crystal & space group & theory & distance to the next valence band of its spin [eV] \\
\hline
PuNiV2O8 & P-3m1 & ML-r2SCAN+U & 0.042 \\
V2BrCl3 & C2/m & ML-r2SCAN+U+rVV10 & 0.003 \\
RbFeUO5 & C2/c & ML-r2SCAN+U & 0.120 \\
RbLaNi2H3C3O8 & #1 & ML-r2SCAN+U+rVV10 & 0.163 \\
Rb2OsF6 & #164 & ML-r²SCAN & 0.482 \\
CsCeTeSe & #164 & ML-r2SCAN+rVV10 & 0.351 \\
Na2PbUO4 & P2/m & ML-r²SCAN & 0.518 \\
K2Li3Cu2C2O8 & #4 & ML-r²SCAN & 0.005 \\
Mn3PbF8 & R-3m & ML-r2SCAN+U+rVV10 & 0.046 \\
Tl2NiCdF6 & #139 & ML-r²SCAN & 0.019 \\
Co3SbSe2S2 & #35 & ML-r²SCAN & 0.037 \\
MnTeO4 & #10 & ML-r2SCAN+U+rVV10 & 0.326 \\